Approximate values from a learned model for real and hypothetical materials (not first-principles results):

## cubic Al₃GaAg₄Bi₄At₄ [I4̄3d, No. 220], aluminum vacancy defect
ML-r2SCAN+rVV10 with HSE06 band edges results
remark: further charges may be stable
transition level above valence band (0/-1): 0.22 eV

## monoclinic Ag₄HgGe₂S₇ [Cc, No. 9], oxygen at the sulfur position
ML-r2SCAN with HSE06 band edges results
remark: further charges may be stable
transition level above valence band (0/-1): 1.80 eV

## tetragonal Cd₂GeSiAs₄ [I4̄, No. 82], gallium at the silicon position
ML-r2SCAN+rVV10 with HSE06 band edges results
remark: further charges may be stable
transition level above valence band (0/-1): 0.00 eV

## InAlP2 [I-42d], Ni on In's site
ML-r2SCAN with HSE06 band edges results
remark: further charges may be stable
transition level above valence band (0/-1): 0.86 eV

## La2Si2O7 [P-1], C on O's site
ML-r2SCAN with HSE06 band edges results
remark: further charges may be stable
transition level above valence band (0/-1): 3.30 eV

## triclinic CrTiO₂N [P1̄, No. 2], carbon at the nitrogen position
ML-r2SCAN with HSE06 band edges results
remark: further charges may be stable
transition level above valence band (0/-1): 1.33 eV

## trigonal potassium tellurite [P3̄, No. 147], interstitial hydrogen atom
ML-DD-RSH-CAM results
remark: further charges may be stable
transition level above valence band (0/-1): 5.01 eV

## orthorhombic scandium tantalate [Pnc2, No. 30], nitrogen at the oxygen position
ML-r2SCAN with HSE06 band edges results
remark: further charges may be stable
transition level above valence band (0/-1): 2.01 eV

## monoclinic C₁₂H₂₁NO₂ [Cc, No. 9], zirconium at the nitrogen position
ML-HSE06 hybrid DFT results
remark: further charges may be stable
transition level above valence band (0/-1): 5.00 eV

## Zn4TeSe3 [P-43m], N on Se's site
ML-r2SCAN+rVV10 with HSE06 band edges results
remark: further charges may be stable
transition level above valence band (0/-1): 0.08 eV

## monoclinic Cu₂MgSiSe₃S [Cm, No. 8], aluminum at the silicon position
ML-HSE06 hybrid DFT results
remark: further charges may be stable
transition level above valence band (0/-1): 0.09 eV

## orthorhombic lanthanum selenite [Pnma, No. 62], magnesium at the lanthanum position
ML-r2SCAN with HSE06 band edges results
remark: further charges may be stable
transition level above valence band (0/-1): 1.18 eV

## LaTbSbS5Br [R3m], N on S's site
ML-HSE06 hybrid DFT results
remark: further charges may be stable; 4f levels left out
transition level above valence band (0/-1): 0.72 eV

## MgAl2SiN4 [I-42m], N vacancy
ML-DD-RSH-CAM results
remark: further charges may be stable
transition level above valence band (0/-1): 5.14 eV

## monoclinic Dy₂OS₂ [P2₁/c, No. 14], mercury at the dysprosium position
ML-DD-RSH-CAM results
remark: further charges may be stable; 4f levels left out
transition level above valence band (0/-1): 0.69 eV

## triclinic Al₁₁O₁₅N [P1, No. 1], carbon at the nitrogen position
ML-HSE06 hybrid DFT results
remark: further charges may be stable
transition level above valence band (0/-1): 3.16 eV